Surrogate-model predictions (not first-principles results):

- In(101)/calcite-type MgCO3(10−14) interface: ML-r2SCAN+rVV10 with HSE06 band edges Φ_Bn 2.35 eV
- CoAl(110)/zircon-type ScPO4(100) interface: ML-r2SCAN+rVV10 with HSE06 band edges Φ_Bn 2.09 eV
- Rh(111)/scheelite-type LiYF4(101) interface: ML-r2SCAN+rVV10 with HSE06 band edges Φ_Bn 4.65 eV
- Zn(0001)/rock salt-type BaO(001) interface: ML-r2SCAN+rVV10 with HSE06 band edges Φ_Bn 1.25 eV
- Sr(111)/Al-terminated γ-LiAlO2-type LiAlO2(101) interface: ML-r2SCAN+rVV10 with HSE06 band edges Φ_Bn 1.86 eV
- Ti(0001)/zircon-type YPO4(100) interface: ML-r2SCAN+rVV10 with HSE06 band edges Φ_Bn 2.92 eV
- Zn(0001)/wurtzite-type ZnO(10−10) interface: ML-r2SCAN+rVV10 with HSE06 band edges Φ_Bn 0.03 eV
- Cu(001)/scheelite-type CaWO4(001) interface: ML-r2SCAN+rVV10 with HSE06 band edges Φ_Bn 1.06 eV
- Cr(110)/rock salt-type SrO(110) interface: ML-r2SCAN+rVV10 with HSE06 band edges Φ_Bn 0.90 eV
- Bi(0001)/molybdite-type MoO3(100) interface: ML-r2SCAN+rVV10 with HSE06 band edges Φ_Bn 0.43 eV
- CuAu(101) on ThO2(111) (fluorite structure): ML-r2SCAN+rVV10 with HSE06 band edges Φ_Bn 2.87 eV
- CuAu(101)/litharge-type PbO(001) interface: ML-r2SCAN+rVV10 with HSE06 band edges Φ_Bn 0.88 eV